| crystal | space group | case | functional | remark | result |
|---|---|---|---|---|---|
| C12H16O2 | P-1 | (100) surface, from the bulk band edges | ML-HSE06 | - | ionization potential (IP) 5.83 eV |
| hexagonal AgBaAs | P6_3/mmc, No. 194 | - | an ML model of an optimally tuned hybrid with spin-orbit coupling | - | predicted Eg 0.54 eV |
| orthorhombic PtHf (150) | Cmcm, No. 63 | - | ML-r²SCAN+rVV10 | - | surface formation energy 2.22 J/m2 |
| WSi2/Ge(111) stack | - | - | ML-r²SCAN with HSE06 band edges | this method failed a lab check | n-type SBH 0.69 eV |
| monoclinic Cr8VMo3 | Cm, No. 8 | - | ML-r2SCAN | - | predicted Eg 0.00 eV |
| orthorhombic Hg4BeTe4Se | Imm2, No. 44 | at 300 K | ML-r²SCAN+rVV10 | - | phonon thermal conductivity of the isotopically pure crystal 0.48 W/m·K |
| YSi/AlN(0001) stack | - | - | ML-r2SCAN | - | interfacial energy σ 1.81 J/m2 |
| Pnma Pt3Ge2(100) on P63mc AlN(0001)A, fit 2 | - | - | ML-r²SCAN+rVV10 with HSE06 band edges | this method failed a lab check | n-type SBH 3.17 eV |
| Mg3Ta8SiIr20 | P63/mmc | - | ML-r2SCAN | - | predicted Eg 0.00 eV |
| cubic ordered Cd0.875Zn0.125S (110) | F-43m, No. 216 | - | ML-r2SCAN | - | surface formation energy 0.47 J/m2 |
| orthorhombic Pt2TiSc3 | Pmc2_1, No. 26 | - | ML-r2SCAN | - | incompressibility 113 GPa |
| cubic TaRuSb(100)/orthorhombic MoO3(100) junction | - | - | ML-r²SCAN+rVV10 | this method failed a lab check | W_sep 1.72 J/m2 |
| tetragonal Au2Pd3 | I4/mmm, No. 139 | - | ML-PBEsol with spin–orbit coupling | - | electrical resistivity at 300 K 7.2 μΩ-cm |
| triclinic C9H16B9NO | P-1, No. 2 | - | ML-r²SCAN, without spin-orbit coupling, averaged at 300 K | - | average effective mass of holes 15.1 mₑ |
| K2Al3Cr4SiO19 | Cc | - | ML-r2SCAN | without LO-TO splitting | top zone-centre optical mode 1077 1/cm |
| Fm-3m CrN(100) on Fm-3m TaN(100) | - | - | ML-r²SCAN+rVV10 | this method failed a lab check | W_sep 3.45 J/m2 |
| orthorhombic TiHgDy2O6 | Immm, No. 71 | - | ML-r²SCAN+rVV10 | 4f levels left out | predicted Eg 2.02 eV |
| monoclinic RhBa8N2 (110) | C2/m, No. 12 | - | ML-r2SCAN | - | r²SCAN adsorption energy of O -2.30 eV |
| tetragonal NiAgK2F6 | I4/mmm, No. 139 | - | ML-r²SCAN+U and HSE06 | - | low-frequency dielectric constant 7.6 |
| monolayer phosphorene on NbS2 | - | - | ML-r²SCAN+rVV10 with HSE06 band edges | this method failed a lab check | n-type SBH 1.34 eV |
| PdAs2 on O-terminated diamond(001) | - | - | ML-r²SCAN with HSE06 band edges | this method failed a lab check | n-type SBH 2.95 eV |
| CH3LaO7S | P43 | - | ML-HSE06 | - | predicted Eg 6.60 eV |
| hexagonal InMg4PSe4 | P6_3mc, No. 186 | V_Se^{×} center, Se-rich | ML-HSE06 | - | formation enthalpy 3.29 eV |
| monoclinic LaSeBO6 | P2_1, No. 4 | - | ML-r2SCAN | - | electronic part of the relative permittivity (εel) 3.30 |
| Pt(111) on C(110) (diamond structure) | - | - | ML-r²SCAN+rVV10 with HSE06 band edges | - | n-type SBH 3.98 eV |
| orthorhombic CdSbS2Cl | Pnma, No. 62 | Cd_Sb center, in the growth that favours it most | ML-r²SCAN with HSE06 band edges | further charges may be stable | formation energy with the Fermi level at midgap 0.49 eV |
| cubic ZnS(111)B/hexagonal WSe2(0001) interface, lattice match 2 | - | - | ML-r²SCAN+rVV10 with HSE06 band edges | - | valence band lineup (film measured from the substrate) -0.35 eV |
| tetragonal ordered PbZr0.25Hf0.75O3 | I4mm, No. 107 | - | ML-r²SCANh | - | electronic part of the relative permittivity (εel) 5.19 |
| largely disordered CdIr on amorphous Al2O3 | - | - | ML-r2SCAN | a learned potential made the glass; this method failed a lab check | effective workfunction Φ_eff 4.45 eV |
| Ge0.96875Sn0.03125/Si0.125Ge0.875 heterojunction grown on Si0.6875Ge0.3125(001) | - | - | ML-HSE06 with spin–orbit coupling | this method failed a lab check | valence band lineup (first layer measured from the second layer) 0.21 eV |
| monoclinic NiBi2GeO6 | C2/c, No. 15 | - | ML-r²SCAN+U | without LO-TO splitting | top zone-centre optical mode 712 1/cm |
| orthorhombic Al2Ga2Ba | Fmm2, No. 42 | - | ML-r2SCAN | - | modulus of rigidity (G) 35.5 GPa |